# Learned estimates of DFT results for materials that may not exist

Within ML-DFT-r2SCAN, O6 Pb1 Sr2 Ti1 (space group P2_1/c, no. 14) is found to have an enthalpy of formation of -2.66 eV atom⁻¹.
Mn2 O6 Sb1 Ta1 (space group R3, no. 146) was studied in ML-DFT-HSE06, where its enthalpy of formation equals -2.07 eV atom⁻¹.